Compound  Space group  Case  Functional  Migration energy barrier [eV]
CaTe  Pnma  Te migration by the vacancy mechanism, charge: -2, path: the easiest  ML-HSE06 on a learned potential's paths  1.38
KMn2V4Cu3BiO18  No. 123  O vacancy diffusion, path: the easiest  ML-r2SCAN+U on a learned potential's paths  0.68
HfBe2AlPC2N2  Cm  C migration by the vacancy mechanism, charge: -3, path: the easiest  ML-r2SCAN on a learned potential's paths  2.68
Al2(SiN2)3  R-3c  Al migration by the vacancy mechanism, charge: 3, path: the easiest  ML-HSE06 on a learned potential's paths  1.93
Y2CO  No. 166  O vacancy diffusion, path: the easiest  ML-r2SCAN on a learned potential's paths  2.45
Na2CaI4  No. 65  I vacancy diffusion, ion charge: 1, path: the easiest  ML-r2SCAN+rVV10 on a learned potential's paths  0.63
CsYMnI6  No. 149  I vacancy diffusion, ion charge: -1, path: the easiest  ML-r2SCAN+U+rVV10 on a learned potential's paths  0.55
PbNb2O6  Pbcn  Pb migration by the interstitial mechanism, charge: 2, path: the easiest  ML-r2SCAN+U on a learned potential's paths  0.66
Y2W3O12  No. 15  Y vacancy diffusion, ion charge: 3, path: the easiest  ML-HSE06 on a learned potential's paths  2.30
C5H4  No. 11  H vacancy diffusion, path: the easiest  ML-HSE06 on a learned potential's paths  0.73
Ti3Al2Ni4MoPt2  No. 123  Ni vacancy diffusion, path: the easiest  ML-r2SCAN on a learned potential's paths  1.06
Ba3Y2O5Cl2  I4/mmm  Y migration by the interstitial mechanism, charge: 2, path: the easiest  ML-HSE06 on a learned potential's paths  1.48
Y2WO6  No. 41  O vacancy diffusion, ion charge: -2, path: the easiest  ML-r2SCAN on a learned potential's paths  0.66
ErNi4B  No. 191  B vacancy diffusion, path: the easiest  ML-r2SCAN on a learned potential's paths  2.18
AcYO3  Pnma  Ac migration by the vacancy mechanism, charge: 3, path: the easiest  ML-r2SCAN on a learned potential's paths  3.28
V9S  No. 123  interstitial vanadium diffusion, path: the easiest  ML-r2SCAN on a learned potential's paths  0.35